# Output of a DFT surrogate

At the ML-r²SCAN level, Ge<sub>3</sub>N<sub>6</sub>Sc<sub>2</sub> (01-12) [R-3c] shows a surface energy of 1.43 J/m2.

According to ML-r2SCAN+rVV10, GaGeRb (0 0 1) [P4/nmm] has a surface energy of 0.15 J/m2.

According to an ML model of a learned potential, melt-quenched amorphous Te<sub>0.74</sub>Ga<sub>0.13</sub>Si<sub>0.13</sub> has a density of 4.98 g/cm³.

According to ML-HSE06, Cl incorporated on the O sublattice in ordered In<sub>0.25</sub>Ga<sub>1.75</sub>O<sub>3</sub> [P-1] (remark: further charges may be stable) has a transition level above valence band (+1/0) of 3.94 eV.

At the ML-r2SCAN+rVV10 with HSE06 band edges level, a HoRh(100) [Pm-3m]/AlTaO<sub>4</sub>(010) [Pbcn] stack (remark: this method failed a lab check; 4f levels left out) shows an electron barrier of 0.64 eV.

At the ML model of a dielectric-dependent hybrid + spin-orbit coupling level, NaSbO3/KTaO3 on SrSnO3(001) (remark: this method failed a lab check) shows a hole barrier from the first layer into the second of -0.35 eV.

At the ML-r²SCAN level, RbRuO4(O2)Cl [P-1] shows a predicted band gap of 0.81 eV.

At the ML-r2SCAN+rVV10 level, GaZn<sub>4</sub>Zr [P-6m2] shows a formation energy of -0.24 eV/atom.

According to ML-r2SCAN, quasi-harmonic to first order, Bi<sub>6</sub>Mo<sub>2</sub>Ni<sub>20</sub>Sc<sub>9</sub>Ti<sub>3</sub> [P3m1] has a mean linear thermal expansion at 300 K by r2SCAN of 11.4 10⁻⁶/K.

According to ML-r²SCAN, Mg<sub>6</sub>NSb<sub>2</sub> [Fm-3m] has a shear modulus of 23.0 GPa.

At the ML-r²SCAN level, melt-quenched amorphous Si<sub>0.43</sub>La<sub>0.39</sub>Ta<sub>0.18</sub>O<sub>1.89</sub> (remark: a learned potential made the glass) shows a formation energy of -3.28 eV/atom.

According to ML-r2SCAN+rVV10, Pd2Se3S [P-3m1] has a formation energy of -0.29 eV/atom.

At the ML-r²SCAN level, a neutral Er-site vacancy in ErOTi<sub>2</sub> [Cmmm] (Er-rich limit) shows a formation energy of 3.67 eV.

At the ML-r2SCAN+rVV10 with HSE06 band edges level, Fe incorporated on the Mg sublattice in AgInMg<sub>2</sub>Te<sub>4</sub> [I-42m] (remark: further charges may be stable) shows a transition level above valence band (0/-1) of 1.92 eV.

According to ML-r²SCAN, AlCaGaO<sub>4</sub> [Imma] has a formation energy of -2.75 eV/atom.

According to ML-r²SCAN, W<sub>3</sub>Lu in contact with a-Al<sub>2</sub>O<sub>3</sub> (remark: a learned potential made the glass; this method failed a lab check) has an effective work function of 3.56 eV.

At the ML-r²SCAN level, BaFeKMnO<sub>7</sub>U [P4/nmm] shows a predicted band gap of 0.56 eV.

At the ML-r²SCAN level, a neutral Si-site vacancy in Rh<sub>4</sub>Si<sub>4</sub>Sr<sub>3</sub> [Pna2<sub>1</sub>] (Si-rich limit) shows a formation energy of 2.85 eV.

According to ML-r²SCAN, B<sub>5</sub>KS<sub>8</sub> [C2/m] has a hole mass of 1.53 m_e.

At the ML-r2SCAN+rVV10 level, ordered Mg<sub>0.5</sub>Zn<sub>0.5</sub>MnVF<sub>6</sub> [P-1] shows a shear modulus of 32.8 GPa.

According to ML-r²SCAN, CoTa in contact with a-HfO<sub>2</sub> (remark: a learned potential made the glass; this method failed a lab check) has an effective work function of 3.86 eV.

At the ML-r²SCAN level, Cu<sub>13</sub>Sn<sub>3</sub> [Amm2] shows a shear modulus of 40.0 GPa.

At the ML-r²SCAN level, Ca<sub>2</sub>Mg<sub>6</sub>N<sub>6</sub>Sn [R-3] shows a predicted band gap of 1.93 eV.

At the ML-r²SCAN level, ReV [Pm-3m] shows a plasma frequency of 5.57 eV.

According to ML-HSE06, interstitial H in AlF3 [R-3c] (remark: further charges may be stable) has a transition level above valence band (+1/0) of 7.00 eV.

According to ML-HSE06, melt-quenched amorphous silicon aluminum tantalum oxynitride (Si<sub>0.74</sub>Al<sub>0.14</sub>Ta<sub>0.12</sub>O<sub>1.037</sub>N<sub>0.635</sub>) (remark: a learned potential made the glass) has a predicted gap with tail states of 3.57 eV.

According to ML-r2SCAN+rVV10 with HSE06 band edges, the zinc blende-type BP(110)–CuPd(110) interface has an electron barrier of 1.36 eV.

At the ML-HSE06 + spin-orbit coupling level, the junction between In<sub>0.4375</sub>Ga<sub>0.5625</sub>As<sub>0.25</sub>P<sub>0.75</sub> and In<sub>0.375</sub>Ga<sub>0.625</sub>As<sub>0.9375</sub>P<sub>0.0625</sub>, strained to InP (001) (remark: this method failed a lab check) shows an electron barrier from the first layer into the second of -0.35 eV.

At the ML-r²SCAN level, crystalline Mo<sub>3</sub>YN<sub>4</sub> in contact with a-Al<sub>2</sub>O<sub>3</sub>, interfacial oxygen 2 nm⁻² (remark: a learned potential made the glass) shows a unrelaxed work of separation of 2.85 J/m².

At the ML-r²SCAN level, Ag<sub>9</sub>AuPd<sub>2</sub> (1 0 0) [P-1] shows a work function of 4.50 eV.

At the ML-r²SCAN level, the Pb_Ti + Ti_Pb antisite pair in O<sub>4</sub>PbTi [Pbca] (charge: 0) shows an energy to exchange two nearby atoms of 1.04 eV.

At the ML-r2SCAN+rVV10 level, As<sub>4</sub>Br<sub>16</sub>K<sub>3</sub>Tl [P1] shows a predicted band gap of 2.58 eV.